Estimates, from a fitted model

For each compound: ML-estimated second-order elastic constant C12 [GPa]; ML-estimated formation enthalpy [eV/atom]; ML-estimated melting point [K]; ML-estimated bulk modulus [GPa]
Ba-Li compound BaLi2 = 7.2 -0.05 573 10
LiClO3 [P213] = 16.2 -0.77 501 28
Cd4Mg2HCl13 = 19.3 -1.52 699 21
Rb0.99Cs0.01CdF3 (rubidium cesium cadmium fluoride) = 37.6 -2.69 1214 59
Sr-Sn compound SrSn3 [I4/mmm] = 30.9 -0.48 937 40
Mn-Al-Rh compound MnAlRh2 = 154 -0.72 1933 190
SrMgCo3F10 (strontium magnesium cobalt fluoride) = 62 -2.99 1271 79
LaGe3 = 47.1 -0.58 1374 67